Surrogate-model predictions.

I4/mmm Ca2ZnN2(001) on Fm-3m MgSe(100) | ML-r2SCAN+rVV10 with HSE06 band edges | valence offset (film less substrate) 0.60 eV